Calculated results with some random noise added

With approximate hybrid DFT (HSE06), we obtain for O on P's site next to a vacancy of In in zinc-blende InP (space group F-43m) (remark: O_P–v_In can rearrange into a lower defect) a transition level below conduction band (0/-1) of 0.57 eV.

With approximate hybrid DFT (HSE06), we obtain for a vacant hafnium site adjacent to hafnium-site silicon in HfZrO4 (space group Pc, No. 7) (an ordered alloy) (remark: the host may rearrange around Si_Hf–v_Hf(-1); Si_Hf–v_Hf(-4) may not be converged) a transition level below conduction band (-1/-4) of 3.94 eV.

Calculations on C on B's site next to a vacancy of N in BN (space group F-43m) with approximate hybrid DFT (HSE06) (remark: C_B–v_N can rearrange into a lower defect) yield a transition level below conduction band (+1/0) of 2.06 eV.

Calculations on Y on Al's site next to a vacancy of O in α-Al2O3 (space group R-3c) with approximate hybrid DFT (HSE06) yield a transition level below conduction band (-1/-2) of -0.19 eV.

Calculations on interstitial hydrogen adjacent to a vacant arsenic site in zinc-blende GaAs with approximate hybrid DFT (HSE06) (remark: v_As–H_i(-2) can rearrange into a lower defect; v_As–H_i can rearrange into a lower defect) yield a transition level below conduction band (0/-2) of 0.12 eV.

Calculations on a silicon interstitial adjacent to zinc on a lattice site in diamond cubic Si with approximate hybrid DFT (HSE06) (remark: Zn_Si–Si_i(+2) has rearranged away from the named sites; Zn_Si–Si_i(+1) has rearranged away from the named sites) yield a transition level below conduction band (+2/+1) of 1.07 eV.

Calculations on an oxygen interstitial adjacent to hafnium-site niobium in baddeleyite-type HfO2 with approximate hybrid DFT (HSE06) (remark: Nb_Hf–O_i(+1) is lower with its parts further apart) yield a transition level below conduction band (+1/-1) of 4.08 eV.

With approximate hybrid DFT (HSE06), we obtain for Cl on C's site next to Si on C's site in 4H-SiC (space group P63mc) a transition level below conduction band (+2/+1) of 0.61 eV.

With approximate hybrid DFT (HSE06), we obtain for a vacancy of Se next to interstitial H in 2H-WSe2 (space group P63/mmc) a transition level below conduction band (+1/0) of 1.29 eV.

Calculations on interstitial hydrogen adjacent to silicon-site phosphorus in zircon-type HfSiO4 with approximate hybrid DFT (HSE06) yield a transition level below conduction band (+2/0) of 3.23 eV.

With approximate hybrid DFT (HSE06), we obtain for Si on Al's site next to a vacancy of La in rhombohedral LaAlO3 (space group R-3c) (remark: the host may rearrange around Si_Al–v_La(+2); a lower state of Si_Al–v_La(+2) may be missing; the host may rearrange around Si_Al–v_La(+1)) a transition level below conduction band (+2/+1) of 4.91 eV.

With approximate hybrid DFT (HSE06), we obtain for oxygen-site carbon adjacent to gallium-site aluminum in monoclinic Ga2O3 a transition level below conduction band (0/-1) of 0.38 eV.

Calculations on Mg on Si's site next to O on N's site in beta-Si3N4 (space group P63/m) with approximate hybrid DFT (HSE06) yield a transition level below conduction band (+1/0) of 5.12 eV.

Calculations on Si on Ge's site next to a vacancy of Ge in diamond-cubic Ge (space group Fd-3m) with approximate hybrid DFT (HSE06) yield a transition level below conduction band (-2/-3) of 0.2 eV.

With approximate hybrid DFT (HSE06), we obtain for Nb on Zr's site next to interstitial O in monoclinic ZrO2 (space group P21/c) (remark: Nb_Zr–O_i(+1) is lower with its parts further apart) a transition level below conduction band (+2/+1) of 4.13 eV.

With approximate hybrid DFT (HSE06), we obtain for N on O's site next to Si on In's site in bixbyite In2O3 (space group Ia-3) (remark: the host may rearrange around N_O–Si_In(+2)) a transition level below conduction band (+3/+2) of 0.86 eV.